# A fitted model's guesses for materials that may not exist (not first-principles results)

| formula | symmetry | theory | remark | result |
|---|---|---|---|---|
| Ca0.5Pb0.5SnO3/PbZr0.5Ti0.5O3 interface (substrate: LaInO3(001)) | - | an ML model of a dielectric-dependent hybrid + SOC | this method failed a lab check | hole barrier from the first layer into the second -0.30 eV |
| amorphous Ti–Ge–O–N (19.9 at.% Ti, 16.3 at.% Ge, 46.6 at.% O and 17.2 at.% N) | - | ML-r2SCAN | a learned potential made the glass | estimated gap with tail states 2.20 eV |
| CsZnSb | P6_3/mmc, No. 194 | ML-r2SCAN and r2SCAN+rVV10 | - | static permittivity 12.3 |
| TiFe/diamond(111) Schottky contact | - | ML-r2SCAN with HSE06 band edges | this method failed a lab check | electron barrier 4.05 eV |